compound  space group  method  result
SrGa3Cr9O19  P63/mmc  ML-r²SCAN+U  max. atomic moment 2.48 Bohr magnetons
Ba-Pt-Zn compound BaPt5Zn7  Imm2  ML-r2SCAN  highest plasma frequency ω_p in any direction 5.47 eV
Sc-Zn-Ga-Bi compound Sc3ZnGa3Bi  C2/m  ML-r2SCAN  unscreened Drude plasma energy 2.99 eV
GaO2H (100)/Al5C3N (0001) heterointerface  -  ML-r²SCAN+rVV10 with HSE06 band edges  conduction band offset ΔE_c (positive if lower in Al5C3N) -0.86 eV